Q: What does ML-r2SCAN+U give for SrMoO4 (I-4)?
A: The static k value is 7.0.

Task: estimate the ML-r2SCAN+U+rVV10 and HSE06 result for orthorhombic F₈Sn₂V (Aea2, no. 41).
Answer: static k value 15.0

Q: What does ML-B3LYP give for orthorhombic O₆WZn₃ (Pbca, no. 61)?
A: The static k value is 29.4.

Q: What does ML-r2SCAN+rVV10 and HSE06 give for triclinic Fe₂H₃K₄Se₆ (P1̄, no. 2)?
A: The static k value is 7.4.

Q: What does ML-r2SCAN meta-GGA give for monoclinic S₆SnTa₂ (C2/c, no. 15)?
A: The static k value is 45.0.

Q: What does ML-r2SCAN meta-GGA give for SrLa12Sn2TcO24 (I41/amd)?
A: The static k value is 23.5.

Q: What does ML-r2SCANh give for tetragonal AgAlGeSe₄ (I4̄, no. 82)?
A: The static k value is 8.8.

Q: What does ML-r2SCAN+U, with HSE06's ε∞ give for tetragonal K₂O₈P₃ (P4bm, no. 100)?
A: The static k value is 5.65.

Task: estimate the ML-r2SCAN meta-GGA result for tetragonal BeCuLiS₄Si (I4̄, no. 82).
Answer: static k value 7.6

Q: What does ML-r2SCAN meta-GGA give for cryolite-type sodium hexafluoroscandate?
A: The static k value is 8.7.

Task: estimate the ML-r2SCAN+U, with HSE06's ε∞ result for Y16WMo15O48 (P-1).
Answer: static k value 16.6

Task: estimate the ML-r2SCAN and r2SCAN+rVV10 result for monoclinic I₆K₂RbTl₃ (C2/m, no. 12).
Answer: static k value 9.7

Task: estimate the ML-r2SCAN and r2SCAN+rVV10 result for tetragonal CuGaSiTe₄ (I4̄, no. 82).
Answer: static k value 12.0

Task: estimate the ML-PBE0 result for CsRb7Re8O32 (P42/n).
Answer: static k value 5.41

Task: estimate the ML-r2SCAN+U and HSE06 result for monoclinic CrFe₃O₄ (C2/m, no. 12).
Answer: static k value 14.1

Q: What does ML-r2SCAN and r2SCAN+rVV10 give for rhombohedral Sb₂Se₂Te (R3m, no. 160)?
A: The static k value is 155.

Q: What does ML-PBEsol+U give for InGeWO6 (P42nm)?
A: The static k value is 21.8.

Task: estimate the ML-r2SCAN meta-GGA result for monoclinic ordered Cs₂Cd₀.₅Zn₀.₅Sn (C2/m, no. 12).
Answer: static k value 13.2

Task: estimate the ML-r2SCAN and r2SCAN+rVV10 result for orthorhombic AlBa₂BiTe₅ (Pnma, no. 62).
Answer: static k value 16.7

Q: What does ML-HSE06 hybrid DFT give for orthorhombic barium metatantalate (Pbam, no. 55)?
A: The static k value is 48.0.

Q: What does ML-r2SCAN and r2SCAN+rVV10 give for orthorhombic BaLaLiS₂Te (Cmcm, no. 63)?
A: The static k value is 12.9.

Q: What does ML-r2SCAN meta-GGA give for monoclinic ordered Mg₀.₅Zn₀.₅SiN₂ (Pc, no. 7)?
A: The static k value is 8.7.

Q: What does ML-r2SCAN+U and HSE06 give for trigonal CaCoF₆Zn (P3̄1c, no. 163)?
A: The static k value is 6.6.

Q: What does ML-r2SCANh give for triclinic C₂CsN₇O₆ (P1̄, no. 2)?
A: The static k value is 4.07.

Task: estimate the ML-r2SCAN and r2SCAN+rVV10 result for orthorhombic CuHfRbSe₃ (Cmcm, no. 63).
Answer: static k value 35.3

Q: What does ML-r2SCAN meta-GGA give for La2GeS5 (C2/c)?
A: The static k value is 15.4.

Q: What does ML-r2SCAN+U and HSE06 give for SrCr2(P2O7)2 (P-1)?
A: The static k value is 7.7.

Q: What does ML-r2SCANh give for Ni2Ti3O8 (C2/m)?
A: The static k value is 39.6.

Task: estimate the ML-r2SCAN+U and HSE06 result for CoSnTa2O8 (Cmmm).
Answer: static k value 30.9

Q: What does ML-r2SCAN meta-GGA give for triclinic N₂O₃Zr₃ (P1̄, no. 2)?
A: The static k value is 20.0.

Task: estimate the ML-r2SCAN meta-GGA result for tetragonal Bi₂ClDyS₄ (P4/mmm, no. 123).
Answer: static k value 41.3

Task: estimate the ML-HSEsol result for SmZnSbO (P4122).
Answer: static k value 22.3